# ML estimates for known or invented materials (not calculations)

Compound  Functional  Remark  n-type SBH [eV]
Sc₃InN(100) [Pm3̄m]/Bi₂Se₃(0001) [R3̄m] stack  ML-r2SCAN+rVV10 with HSE06 band edges  this method failed a lab check  -0.57
NbN(100) [Fm3̄m]/Ag₂BaSnS₄(010) [I222] stack  ML-r2SCAN+rVV10 with HSE06 band edges  this method failed a lab check  0.39
Pm-3m TmAu(100) on F-43m GaAs(110)  ML-r2SCAN+rVV10 with HSE06 band edges  this method failed a lab check; 4f levels left out  0.66
SrHg(110) [Pm3̄m]/Ag₃AsS₄(010) [Pmn2₁] stack  ML-r2SCAN+rVV10 with HSE06 band edges  this method failed a lab check  0.30
HfN(100) [Fm3̄m]/ScAlO₃(001) [Pnma] stack, fit 4  ML-r2SCAN+rVV10 with HSE06 band edges  this method failed a lab check  1.92
LaSe(100) [Fm3̄m]/As₂Se₃(010) [P2₁/c] stack  ML-r2SCAN+rVV10 with HSE06 band edges  this method failed a lab check  0.83
MoSi₂(001) [I4/mmm]/CaI₂(0001) [P3̄m1] stack  ML-r2SCAN+rVV10 with HSE06 band edges  this method failed a lab check  1.82
Nb₃Si₂(110) [P4/mbm]/BN(0001) [P6₃/mmc] stack  ML-r2SCAN+rVV10 with HSE06 band edges  this method failed a lab check  2.23
Ti₂AlN(0001) [P6₃/mmc]/ZnS(110) [F4̄3m] stack  ML-r2SCAN+rVV10 with HSE06 band edges  this method failed a lab check  0.68
Pt(100) [Fm3̄m]/Sr₂Ta₂O₇(010) [Cmcm] stack, fit 2  ML-r2SCAN+rVV10 with HSE06 band edges  this method failed a lab check  0.83
HfB₂(101̄1) [P6/mmm]/GaN(110) [F4̄3m] stack  ML-r2SCAN+rVV10 with HSE06 band edges  this method failed a lab check  0.68
NbN(100) [Fm3̄m]/K₃As(101̄0) [P6₃/mmc] stack, fit 2  ML-r2SCAN+rVV10 with HSE06 band edges  this method failed a lab check  0.07
C2/m TaSb2(10-1) on P63/mmc MoS2(0001)  ML-r2SCAN+rVV10 with HSE06 band edges  this method failed a lab check  0.70
Ti₂O(011̄1) [P3̄m1]/GeO₂(110) [P4₂/mnm] stack  ML-r2SCAN+rVV10 with HSE06 band edges  this method failed a lab check  0.11
P-6m2 NbN(10-10) on Pm-3m LaAlO3(110)  ML-r2SCAN+rVV10 with HSE06 band edges  this method failed a lab check  1.55
Al(111) [Fm3̄m]/AlF₃(011̄2) [R3̄c] stack  ML-r2SCAN+rVV10 with HSE06 band edges  this method failed a lab check  1.98
YbHg(100) [Pm3̄m]/ZnTe(100) [F4̄3m] stack  ML-r2SCAN+rVV10 with HSE06 band edges  this method failed a lab check  0.86
Au(111) [Fm3̄m]/ThS₂(001) [Pnma] stack  ML-r2SCAN+rVV10 with HSE06 band edges  this method failed a lab check  0.58
CuAl₂(110) [I4/mcm]/Ba₂ZrO₄(001) [I4/mmm] stack  ML-r2SCAN+rVV10 with HSE06 band edges  this method failed a lab check  0.55
TaO₂(100) [P4₂/mnm]/SrTiO₃(100) [Amm2] stack  ML-r2SCAN+rVV10 with HSE06 band edges  this method failed a lab check  0.15
SrNb₄O₆(001) [P4/mmm]/Cu₂CdSnS₄(001) [I4̄2m] stack  ML-r2SCAN+rVV10 with HSE06 band edges  this method failed a lab check  0.04
Fm-3m Au(100) on R-3m AgScO2(01-12), fit 3  ML-r2SCAN+rVV10 with HSE06 band edges  this method failed a lab check  1.82
TbAs(100) [Fm3̄m]/Li₂O(111) [Fm3̄m] stack  ML-r2SCAN+rVV10 with HSE06 band edges  this method failed a lab check; 4f levels left out  3.94
ZrSi₂(010) [Cmcm]/LiF(100) [Fm3̄m] stack  ML-r2SCAN+rVV10 with HSE06 band edges  this method failed a lab check  4.19
Im-3m V(100) on Fm-3m PbSe(111)  ML-r2SCAN+rVV10 with HSE06 band edges  this method failed a lab check  -0.42
W(100) [Im3̄m]/Li₂O(111) [Fm3̄m] stack  ML-r2SCAN+rVV10 with HSE06 band edges  this method failed a lab check  2.35
BaPd(010) [Cmcm]/BP(110) [F4̄3m] stack  ML-r2SCAN+rVV10 with HSE06 band edges  this method failed a lab check  0.82
P21/m Ir4Si5(001) on Fd-3m ZnAl2S4(100)  ML-r2SCAN+rVV10 with HSE06 band edges  this method failed a lab check  1.18
NiAs(101̄0) [P6₃/mmc]/KCuO₂(110) [Cmcm] stack  ML-r2SCAN+rVV10 with HSE06 band edges  this method failed a lab check  0.89
Mg(101̄1) [P6₃/mmc]/ScPdSb(100) [F4̄3m] stack  ML-r2SCAN+rVV10 with HSE06 band edges  this method failed a lab check  0.38
Pbcn FeAl3Si2(001) on R-3m NaInS2(10-14)  ML-r2SCAN+rVV10 with HSE06 band edges  this method failed a lab check  0.21
V(111) [Im3̄m]/Na₂PtCl₆(111) [Fm3̄m] stack  ML-r2SCAN+rVV10 with HSE06 band edges  this method failed a lab check  0.39